Estimated by a model fitted to DFT

When TiN(001) on KBr(001) is calculated with ML-predicted r2SCAN+rVV10 (remark: this method failed a lab check: a work of adhesion's change between two substrates), the separation work is 0.34 J/m2.

When BaSrTi2O6(100) [I4mm] [perovskite (110)]/AlGaAs2(112) [P-4m2] [zincblende (110)] is calculated with ML-predicted r2SCAN+rVV10, the ideal work of separation (W_sep) is 1.21 J/m2.